Machine-learning estimates, not calculations

* α-alumina (R-3c), cadmium incorporated on the aluminum sublattice next to arsenic incorporated on the oxygen sublattice: ML-estimated HSE06 binding energy (positive if they attract) (As_O(-1) + Cd_Al(-1) → As_O–Cd_Al(-2)) -0.33 eV
* BN (F-43m), C on N's site next to In on B's site: ML-estimated HSE06 binding energy (positive if they attract) (between neutral defects) 0.68 eV
* diamond-cubic germanium (Fd-3m), substitutional zinc next to substitutional bismuth: ML-HSE06 binding energy (positive if they attract) (Bi_Ge(+1) + Zn_Ge(-2) → Bi_Ge–Zn_Ge(-1)) 0.8 eV
* molybdenite (molybdenum disulfide) (P63/mmc), rhenium incorporated on the molybdenum sublattice next to arsenic incorporated on the molybdenum sublattice: surrogate HSE06 binding energy (positive if they attract) (between neutral defects) 1.14 eV
* wurtzite gallium nitride (P63mc), scandium incorporated on the gallium sublattice next to hafnium incorporated on the gallium sublattice: ML-estimated HSE06 binding energy (positive if they attract) (Fermi level at mid-gap) 0.1 eV
* monoclinic HfO2 (P21/c), Si on Hf's site next to Te on O's site: estimated HSE06 binding energy (positive if they attract) (Fermi level at mid-gap) 2.26 eV
* zinc-blende InP (F-43m), Si on In's site next to interstitial Fe: ML-estimated HSE06 binding energy (positive if they attract) (Fermi level at the conduction band's bottom) 0.11 eV
* zircon-type ZrSiO4, zinc incorporated on the zirconium sublattice next to hafnium incorporated on the silicon sublattice: ML-HSE06 binding energy (positive if they attract) (between neutral defects) 0.67 eV
* zinc-blende gallium arsenide, magnesium incorporated on the gallium sublattice next to cadmium incorporated on the gallium sublattice: estimated HSE06 binding energy (positive if they attract) (Cd_Ga(-1) + Mg_Ga(-1) + h⁺ → Cd_Ga–Mg_Ga(-1)) -0.02 eV
* 4H-silicon carbide, germanium incorporated on the carbon sublattice next to bismuth incorporated on the carbon sublattice: ML-predicted HSE06 binding energy (positive if they attract) (Fermi level at mid-gap) -0.14 eV
* alpha-quartz SiO2 (P3221), Ca on Si's site next to a vacancy of O: surrogate HSE06 binding energy (positive if they attract) (between neutral defects) 5.56 eV
* IGZO (P2/m), beryllium incorporated on the indium sublattice next to beryllium incorporated on the indium sublattice, compositionally ordered alloy: ML-HSE06 binding energy (positive if they attract) (Be_In(+1) + Be_In(+1) → Be_In–Be_In(+2)) 0.88 eV